Surrogate-model predictions

Q: What does ML-r2SCAN+rVV10 give for I4/mmm TiAl3(112) on P21212 Pd7Se4(100)?
A: The ideal work of separation (W_sep) is 3.11 J m⁻².